ML estimates (not simulated directly):

Calculations on Y4CuTe8 (yttrium copper telluride) (space group P3m1, trigonal) with ML-r2SCAN+rVV10 yield an energy of formation of -1.22 eV/atom. With ML-r2SCAN+rVV10, we obtain for C16H16N4O6S2 (space group P-1) a mean electron mass of 6.1 m_e. With ML-r2SCAN meta-GGA, we obtain for La25Te4Ru10Au6 (space group Pmmm) a bulk modulus of 57 GPa. With ML-HSE06+SOC, we obtain for the In0.5Ga0.5As0.5625P0.4375/HgMgSe (Hg content 12.5%) heterojunction, strained to GaAs (001) (remark: this method failed a lab check) a hole barrier from the first layer into the second of 1.22 eV. With ML-r2SCAN meta-GGA, we obtain for the (10-10) surface of Ac2TiO5 (space group P-31m) (from the bulk band edges) an ionization energy of 4.64 eV. With ML-r2SCAN+rVV10, we obtain for Fm-3m Ir2P(111) on P4/nmm SnO(001) (remark: this method failed a lab check) a work of separation of 1.65 J/m². Calculations on a Te interstitial in ZnCdNi2Te4 (zinc cadmium nickel telluride) (space group P-43m, cubic) with ML-r2SCAN+rVV10 with HSE06 band edges (remark: further charges may be stable) yield a transition level above valence band (+1/0) of 0.37 eV. Calculations on YBePO (0001) (space group R-3m, rhombohedral) with ML-r2SCAN meta-GGA yield a surface energy of 0.76 J/m2.